Machine-learning estimates for materials that may not exist (not simulated directly)

When KTlSe (P21/m) is calculated with ML-HSE06, the energy of formation is -0.8 eV/atom.

When tetragonal S<sub>3</sub>Sc<sub>2</sub>Se<sub>4</sub>Tl<sub>2</sub>W (P-42m) is calculated with ML-r²SCAN, the bulk modulus is 21 GPa.

When the (104) surface of CoZn4 (P4/mmm) is calculated with ML-r²SCAN, the work function is 4.5 eV.

We ran ML-r²SCAN+rVV10 with HSE06 band edges on a tetragonal PrOI(001)/brownmillerite-type Ca<sub>2</sub>Al<sub>2</sub>O<sub>5</sub>(010) stack (remark: 4f levels left out) and found that its valence offset (film less substrate) is -0.1 eV.